Surrogate-model predictions

a film of orthorhombic Ga (100) on cubic Rh (100) was studied in ML-estimated r2SCAN+rVV10, where its separation work equals 4.47 J m-2.

Within ML-estimated r2SCAN+rVV10, a film of rhombohedral Bi (0001) on orthorhombic BaSi<sub>2</sub>O<sub>5</sub> (100) (remark: this method failed a lab check: work of separation) is found to have a separation work of 0.25 J m-2.

a film of rhombohedral CaCO<sub>3</sub> (10-14) on orthorhombic Sr<sub>2</sub>Ge (010) was studied in ML-estimated r2SCAN+rVV10, where its separation work equals 0.89 J m-2.

a film of hexagonal Zr (10-10) on trigonal Ta<sub>2</sub>N (10-10) was studied in ML-estimated r2SCAN+rVV10, where its separation work equals 4.62 J m-2.

Within ML-estimated r2SCAN+rVV10, a film of cubic Rh<sub>2</sub>P (110) on cubic Ag (100) is found to have a separation work of 2.23 J m-2.

the interface between Cr (110) and Bi<sub>2</sub>O<sub>3</sub> (010) was studied in ML-estimated r2SCAN+rVV10 (remark: this method failed a lab check: a work of adhesion's change between two substrates), where its ideal work of separation (W<sub>sep</sub>) equals 1.65 J m-2.

a film of cubic Fe (110) on monoclinic NiPS<sub>3</sub> (001) was studied in ML-estimated r2SCAN+rVV10 (remark: this method failed a lab check: work of separation), where its separation work equals 2.09 J m-2.

Within ML-estimated r2SCAN+rVV10, a film of hexagonal Cd (10-10) on hexagonal Tc (0001) is found to have a separation work of 2.63 J m-2.

Within ML-estimated r2SCAN+rVV10, P42/mnm MoO2(100) on Pm-3m SrHg(111) is found to have a separation work of 1.93 J m-2.

a film of tetragonal Pt<sub>2</sub>Si (100) on orthorhombic LaScO<sub>3</sub> (001) was studied in ML-estimated r2SCAN+rVV10 (remark: this method failed a lab check: work of separation), where its separation work equals 1.71 J m-2.

Within ML-estimated r2SCAN+rVV10, a film of tetragonal V<sub>8</sub>N (110) on cubic Ge (100) (remark: this method failed a lab check: work of separation) is found to have a separation work of 3.35 J m-2.

F-43m HoAuSn(110) on Fm-3m NaCl(100) was studied in ML-estimated r2SCAN+rVV10, where its separation work equals 0.47 J m-2.

a film of cubic V<sub>3</sub>Si (100) on cubic NaH (100) was studied in ML-estimated r2SCAN+rVV10 (remark: this method failed a lab check: work of separation), where its separation work equals 1.24 J m-2.

Within ML-estimated r2SCAN+rVV10, R-3m KDyS2(10-14) on P3121 Te(10-10) is found to have a separation work of 0.36 J m-2.

a film of cubic AgCl (100) on monoclinic AlNbO<sub>4</sub> (001) was studied in ML-estimated r2SCAN+rVV10, where its separation work equals 0.54 J m-2.

the interface between Ca (001) and WSi-ended W<sub>5</sub>Si<sub>3</sub> (110) was studied in ML-estimated r2SCAN+rVV10 (remark: this method has passed no lab check, and failed one on pairs that react), where its ideal work of separation (W<sub>sep</sub>) equals 2.5 J m-2.